Estimates for ideal, clean interfaces

We ran surrogate r²SCAN+rVV10 on a rhombohedral Ti₂O₃(11-20)/trigonal Ti₂O(01-11) stack and found that its separation work is 2.63 J/m2.
We ran surrogate r²SCAN+rVV10 on an ε-Cu₁₅Si₄(100)/cubic MgAg(100) stack and found that its separation work is 2.44 J/m2.